{"compound": "ordered Ga0.2Al0.8N", "space_group": "P63mc", "method": "ML-r²SCAN+rVV10 and r²SCAN", "maximum longitudinal piezoelectric coefficient e33* [C m⁻²]": 1.2}
{"compound": "FeV(As2O7)2", "space_group": "P1", "method": "ML-r²SCAN+U and HSE06", "maximum longitudinal piezoelectric coefficient e33* [C m⁻²]": 0.4}